- KAgSc2Ta4O14 (P2, #3): ML-DFT-HSE06 estimated band-gap energy 4.32 eV
- Cu4SnP10 (R3m, #160), Ge_{P}: ML-r²SCAN with HSE06 band edges (remark: further charges may be stable) (0/-) CTL above the VBM 0.03 eV
- Y12Nb18Zn5Co5 (Pm-3, #200): ML-DFT-r2SCAN ΔHf -0.02 eV per atom
- Sr2Ni3Sn6SbRh12 (Cm, #8): ML-DFT-r2SCAN estimated band-gap energy 0.00 eV